Approximate values from a learned model for materials that may not exist (not first-principles results):

ML-r2SCAN+rVV10 shifted to the HSE06 gap run on SnLi₂Te₃ [#36] finished: absorption threshold for vertical transitions at α = 1 μm⁻¹ = 1.8 eV
ML-r2SCAN+U shifted to the HSE06 gap run on UCoMnO₆ [#6] finished: absorption threshold for vertical transitions at α = 1 μm⁻¹ = 2.5 eV
ML-r2SCAN+rVV10 shifted to the HSE06 gap run on YPS4 [P-1] finished: absorption threshold for vertical transitions at α = 1 μm⁻¹ = 3.3 eV
ML-r2SCAN+rVV10 shifted to the HSE06 gap run on Si₁₅H₁₂Ga₂O₄S [#2] finished: absorption threshold for vertical transitions at α = 1 μm⁻¹ = 2.8 eV